Estimated by a model fitted to DFT

Ru(10-10) on Cs2HgO2(101) by ML-predicted r²SCAN+rVV10 (remark: this method failed a lab check: work of separation) → interface separation energy 1.5 J/m^2